Estimated by a model fitted to DFT

SnF3(110) with a FeAl3Si2(001) overlayer by ML-r2SCAN+rVV10 (remark: this method failed a lab check: work of separation) -> ideal work of separation 2.13 J m-2
Sc(0001) on OsB2(210) (ruthenium diboride structure) by ML-r2SCAN+rVV10 (remark: this method has passed no lab check, and failed one on pairs that react) -> ideal work of separation 4.31 J m-2
NbGa3(001) with a Ta4AlC3(0001) overlayer by ML-r2SCAN+rVV10 -> ideal work of separation 4.5 J m-2
CdAs2O6(10-10) with a MgCu2(100) overlayer by ML-r2SCAN+rVV10 (remark: this method failed a lab check: work of separation) -> ideal work of separation 3.59 J m-2
TiO2(101) [I41/amd] with a ZrGe(010) overlayer by ML-r2SCAN+rVV10 (remark: this method failed a lab check: work of separation) -> ideal work of separation 1.6 J m-2
Be(0001) with a NdS(100) overlayer by ML-r2SCAN+rVV10 -> ideal work of separation 1.52 J m-2
TlInTe2(110) with an AuSn(10-10) overlayer by ML-r2SCAN+rVV10 (remark: this method failed a lab check: work of separation) -> ideal work of separation 0.87 J m-2
Ni2B(211) with a HfRu(100) overlayer by ML-r2SCAN+rVV10 -> ideal work of separation 5.08 J m-2
Im-3m Li(110) on Pm-3m ZrRu(100) by ML-r2SCAN+rVV10 -> ideal work of separation 2.56 J m-2
CdO(100) with a Rb2PtS2(001) overlayer by ML-r2SCAN+rVV10 -> ideal work of separation 0.42 J m-2
Ag(100) with a LaPd3(110) overlayer by ML-r2SCAN+rVV10 -> ideal work of separation 2.61 J m-2
NbAs(001) with a Pt(110) overlayer by ML-r2SCAN+rVV10 -> ideal work of separation 5.28 J m-2
RbI(110) with a PtS(101) overlayer by ML-r2SCAN+rVV10 -> ideal work of separation 0.68 J m-2
I4/m Ti4O5(001) on R-3m AgInO2(01-12) by ML-r2SCAN+rVV10 (remark: this method failed a lab check: work of separation) -> ideal work of separation 1.89 J m-2
LiF(100) with a PbS(100) overlayer by ML-r2SCAN+rVV10 -> ideal work of separation 0.3 J m-2
NbSe2(0001) with a Ti(10-11) overlayer by ML-r2SCAN+rVV10 -> ideal work of separation 2.95 J m-2
film of Ru(0001) on Na2O(111) by ML-r2SCAN+rVV10 (remark: this method failed a lab check: a work of adhesion's change between two substrates) -> ideal work of separation 0.76 J m-2
Fm-3m VH2(111) on Fm-3m Ir2P(111) by ML-r2SCAN+rVV10 -> ideal work of separation 2.82 J m-2
Ti2GaN(0001) with a Ti3Ge(101) overlayer by ML-r2SCAN+rVV10 -> ideal work of separation 4.06 J m-2
film of Ir(001) on WO3(−101) by ML-r2SCAN+rVV10 (remark: this method failed a lab check: a work of adhesion's change between two substrates) -> ideal work of separation 0.82 J m-2
film of Ni(111) on PtSi(210) by ML-r2SCAN+rVV10 (remark: this method has passed no lab check, and failed one on pairs that react) -> ideal work of separation 3.04 J m-2
Pm-3m SrHg(110) on I41/amd SrCu2O2(100) by ML-r2SCAN+rVV10 (remark: this method failed a lab check: work of separation) -> ideal work of separation 1.34 J m-2
film of Ca(001) on Re-terminated ReB2(0001) by ML-r2SCAN+rVV10 (remark: this method has passed no lab check, and failed one on pairs that react) -> ideal work of separation 2.31 J m-2
Hf(0001) with a Ca(110) overlayer by ML-r2SCAN+rVV10 -> ideal work of separation 1.74 J m-2